Estimates from a network trained on simulations

| crystal | space group | case | theory | remark | result |
|---|---|---|---|---|---|
| nickel(II) metaphosphate | #162 | - | ML-r2SCAN+U | without LO-TO splitting | maximum zone-center phonon frequency (no LO-TO splitting) 978 cm⁻¹ |
| Ba3Ca2O5 | #15 | 300 K | ML-DFT (r2SCAN) | - | lattice contribution to thermal conductivity in the isotopically pure limit 2.02 W m-1 K-1 |
| SnAl5O7F3 | Cmc21 | (010) surface, from the bulk band edges | ML-hybrid DFT (HSE06) | - | ionization potential (IP) 7.99 eV |
| BaCaCoO4 | #11 | - | ML-r2SCAN+U | - | hole eff. mass 18.3 m₀ |
| Ba0.5Pb0.5Hf0.5Sn0.5O3/PbHfO3 heterostructure on a (001) BaSnO3 substrate | - | - | an ML model of a dielectric-dependent hybrid+SOC | this method failed a lab check | valence-band offset (Ba0.5Pb0.5Hf0.5Sn0.5O3 minus PbHfO3) -0.56 eV |
| 1L-α-In2Se3 (octahedral In down) supported on Pd(100) | - | - | ML-r2SCAN+rVV10 with HSE06 band edges | this method failed a lab check | Schottky barrier to the conduction band -0.15 eV |
| Y6PtIn23Zn6 | P3m1 | (10-10) surface | ML-DFT (PBEsol) | - | surface energy 0.77 J/m² |
| LiZr2NpHgO9 | P-4b2 | - | ML-r2SCANh | without LO-TO splitting | maximum zone-center phonon frequency (no LO-TO splitting) 815 cm⁻¹ |
| Mn12Ni3Pd36RuPt12 | #1 | - | ML-DFT (r2SCAN) | - | plasma energy 2.98 eV |
| Hf0.88Sr0.12O1.88 glass | - | - | ML-r2SCAN+rVV10 | a learned potential made the glass | modulus of elasticity 133 GPa |
| TCP | #14 | neutral phosphorus-site vacancy (V_{P}), P-rich conditions | ML-DFT (r2SCAN) | - | formation enthalpy 12.43 eV |
| amorphous Si89Li11 oxide | - | - | ML-r2SCAN+rVV10 | a learned potential made the glass | modulus of elasticity 68 GPa |
| amorphous Ge36Te30S34 | - | - | ML-DFT (r2SCAN) | a learned potential made the glass | static dielectric constant 14.7 |
| Sr5YAgB4O10F6 | P1 | at 300 K | ML-DFT (r2SCAN) | - | lattice contribution to thermal conductivity in the isotopically pure limit 1.00 W m-1 K-1 |
| BeIrO3 (001) | #62 | - | ML-RPBE | - | CO adsorption energy using the revised PBE functional of Hammer, Hansen and Nørskov -1.50 eV |
| Lu3Pd4 | #148 | - | ML-hybrid DFT (HSE06) | - | predicted Eg 0.00 eV |